Learned estimates of DFT results for possibly hypothetical materials:

At the ML-DFT-r2SCAN level, Ra<sub>6</sub>Cu<sub>2</sub>NiO<sub>9</sub> (P-3m1, no. 164) shows a Young's modulus of 83 GPa.
According to ML-DFT-r2SCAN, Cs6Sn43H6 (R32) has a Young's modulus of 45.6 GPa.
At the ML-DFT-r2SCAN level, Ti<sub>7</sub>NbCr<sub>16</sub>Se<sub>32</sub> (C2/m, no. 12) shows a Young's modulus of 100 GPa.
At the ML-DFT-r2SCAN level, Hf<sub>3</sub>NbCu<sub>2</sub>Ge<sub>4</sub> (R-3, no. 148) shows a Young's modulus of 209 GPa.